Approximate values: calculated results with some random noise added.

Entry for As_Ge or As_Si at the interface between Si and the Si0.75Ge0.25(001) substrate (1.66×10¹⁴ per cm²) (remark: the alloy is an ordered stand-in): approximate r²SCAN energy change on moving the impurity from bulk silicon to the interface = about -0.08 eV.
For the Fe-for-Al or Fe-for-Ga substitution at the heterointerface of Al0.25Ga0.75N on (0001)-oriented GaN (2.85×10¹⁴ per cm²), the shift of the VBO and CBO (Al0.25Ga0.75N − GaN) expected from approximate HSE06 is about 0.00 eV.
The approximate r²SCAN+rVV10 with HSE06 band edges result for the ΔEc (SbI3 relative to SnS) of SbI3 on SnS is -1.3 eV.
The work of separation with slabs frozen at the interface geometry that approximate r²SCAN assigns to the interface between crystalline WYC2 and amorphous Al2O3 (remark: a learned potential made the glass) is 3.11 J m⁻².
In this work, the migration energy (Em) parallel to [0 0 1] for interstitial Fe (Fe_i) diffusion in hexagonal Si3N4 (P6_3/m, β-phase, q=+1, unpaired electrons: 3) at the approximate HSE06 level is about 0.2 eV.
Based on approximate r²SCAN+rVV10 with HSE06 band edges, the ΔEv (PtSeS relative to ZrSSe) for ZrSSe on PtSeS (remark: this method failed a lab check: barrier for holes) is estimated at -0.53 eV.
Checked the approximate r²SCAN+rVV10 with HSE06 band edges ΔEv (phosphorene relative to GeSe) for a GeSe/phosphorene van der Waals heterostructure (remark: this method failed a lab check: barrier for holes) and got -0.64 eV.
Checked the approximate r²SCAN (VASP, relaxed) change in electron barrier height (ΔΦB,n) for P for Ge in plane 3 (site 1, with 4 Ge as neighbours) at a contact of amorphous Ni0.50Ge0.50 on Ge, sample 3 and got about -0.45 eV.
Estimated triple acceptor level (3-/2-) below Ec for substitutional Mg on the Ga site next to a Ga vacancy (Mg_Ga–V_Ga) in GaP (remark: Mg_Ga–v_Ga can rearrange into a lower defect) (approximate HSE06): 1.01 eV.
Question: For substitutional C on the B site next to a B vacancy (C_B–V_B) in cubic BN (F-43m), what is the double acceptor level (2-/1-) above Ev in approximate r²SCAN? Answer: 2.71 eV.
Turning to substitutional Al on the Si site next to H in an interstitial position (Al_Si–H_i) in β-Si3N4, the approximate HSE06 metastable double acceptor level (2-/1-) below Ec amounts to about 2.87 eV.
Method: approximate r²SCAN; property: binding energy between a solute atom and a vacancy (positive if favourable); structure: V_Cu-mediated In_Cu diffusion in Cu; value: 0.38 eV.
For the energy of an interstitial at the interface relative to the main interface site of interstitial H at the Ge/Si0.25Ge0.75(001) interface (1.59×10¹⁴ per cm²) (remark: the alloy is an ordered stand-in), approximate r²SCAN yields about 0.02 eV.
For cubic ZrN(100) on top of hexagonal InGaO3(10-12) (remark: this method failed a lab check: a barrier's change between two metals on one substrate), approximate r²SCAN+rVV10 with HSE06 band edges gives the n-type Schottky barrier as -0.47 eV.
The energy of the highest-lying transition state in which the impurity atom moves obtained with approximate HSE06 for V_Te-mediated P_Te diffusion in ZnTe (q=+1) is 2.43 eV.
For interstitial Cr (Cr_i) diffusion in tetragonal GeO2 (P4_2/mnm, rutile, q=+3, unpaired electrons: 3), the approximate r²SCAN upper limit of the migration energy for three-dimensional diffusion is 1.93 eV.
For an In substitutional next to Ni in an interstitial position (In_Si–Ni_i) in Si, we find the approximate HSE06 pairing energy for neutral defects (positive = bound) to be 0.55 eV.
In the approximate r²SCAN with HSE06 band edges description of the V–BeTe(001) interface (remark: this method failed a lab check: a barrier's change between two contacts on one III–V crystal; this method failed a lab check: a barrier's change between two nitrides or other such compounds on Si or Ge), the p-type Schottky barrier is about 0.39 eV.
